Cu7CoMo8O32 [P1] by ML-r2SCAN meta-GGA => energy of cohesion 5.12 eV/atom
orthorhombic Al3 Au1 Sc2 [Pmm2] by ML-r2SCAN meta-GGA => energy of cohesion 4.34 eV/atom
Ta3W2Mo [Imm2] by ML-r2SCAN meta-GGA => energy of cohesion 7.72 eV/atom
tetragonal Co3 Sc1 Si2 [P4mm] by ML-r2SCAN meta-GGA => energy of cohesion 5.13 eV/atom
tetragonal As13 Sb6 Se12 Si15 [I41/acd] by ML-r2SCAN meta-GGA => energy of cohesion 3.52 eV/atom
monoclinic Au3 B2 Mg7 Sr3 Zn3 [P2/m] by ML-r2SCAN meta-GGA => energy of cohesion 2.71 eV/atom
tetragonal Ga1 W2 [I4/mmm] by ML-r2SCAN meta-GGA => energy of cohesion 6.18 eV/atom
Nb2V3Si [R-3m] by ML-r2SCAN meta-GGA => energy of cohesion 5.60 eV/atom
hexagonal As1 Ca6 N2 [P-6m2] by ML-r2SCAN+rVV10 => energy of cohesion 3.80 eV/atom
YMn4Mg8 [I4/mmm] by ML-r2SCAN meta-GGA => energy of cohesion 2.41 eV/atom
trigonal H15 N12 Pb5 Pt8 [P3m1] by ML-r2SCAN meta-GGA => energy of cohesion 3.84 eV/atom
trigonal Bi4 Pb1 Te7 [P-3m1] by ML-r2SCAN+rVV10 => energy of cohesion 2.88 eV/atom
orthorhombic Al2 Ca6 Ni2 Sn1 Ti1 [Immm] by ML-r2SCAN meta-GGA => energy of cohesion 3.39 eV/atom
NbPd17Au7Zn11Al12 [P3m1] by ML-r2SCAN meta-GGA => energy of cohesion 3.91 eV/atom
tetragonal Mo1 Sb3 Ti1 [P4/m] by ML-r2SCAN meta-GGA => energy of cohesion 3.80 eV/atom
orthorhombic Bi5 Cr3 [Cmmm] by ML-r2SCAN+rVV10 => energy of cohesion 2.86 eV/atom
hexagonal Hf6 Pd1 Se2 [P-62m] by ML-r2SCAN meta-GGA => energy of cohesion 5.95 eV/atom
CsCeH2Br8 [P-1] by ML-r2SCAN+rVV10 => energy of cohesion 2.95 eV/atom
tetragonal Ge2 Ir1 Ru1 Sr1 [I-4m2] by ML-r2SCAN meta-GGA => energy of cohesion 5.26 eV/atom
SrAlSn3 [I4mm] by ML-r2SCAN meta-GGA => energy of cohesion 3.30 eV/atom
hexagonal Nb1 Ni5 Si5 Ti4 [P63/mmc] by ML-r2SCAN meta-GGA => energy of cohesion 5.55 eV/atom
monoclinic As1 Sb2 Se3 Y6 [C2/m] by ML-r2SCAN+rVV10 => energy of cohesion 5.40 eV/atom
monoclinic Hg1 I2 Ti1 Tl1 [P21/m] by ML-r2SCAN+rVV10 => energy of cohesion 2.76 eV/atom
orthorhombic Ge1 Pb3 S3 Se1 [Pmn21] by ML-r2SCAN meta-GGA => energy of cohesion 3.44 eV/atom
tetragonal Mn2 Pd1 V1 [P4/mmm] by ML-r2SCAN meta-GGA => energy of cohesion 4.11 eV/atom
orthorhombic Ga1 Ge2 Pt2 [Immm] by ML-r2SCAN meta-GGA => energy of cohesion 4.74 eV/atom
hexagonal Cu1 Sb1 Sc1 [P63/mmc] by ML-r2SCAN meta-GGA => energy of cohesion 4.13 eV/atom
tetragonal P2 Rh5 Y2 [P4/mmm] by ML-r2SCAN meta-GGA => energy of cohesion 5.69 eV/atom
orthorhombic Al1 Co8 Ir4 Pt9 Ti2 [Immm] by ML-r2SCAN meta-GGA => energy of cohesion 5.84 eV/atom
In2Pd3S6 [P-62m] by ML-r2SCAN+rVV10 => energy of cohesion 3.83 eV/atom
hexagonal P1 Si2 Sn1 Zr4 [P-6m2] by ML-r2SCAN meta-GGA => energy of cohesion 5.77 eV/atom
SrMn2Bi3 [P-3m1] by ML-r2SCAN+rVV10 => energy of cohesion 3.09 eV/atom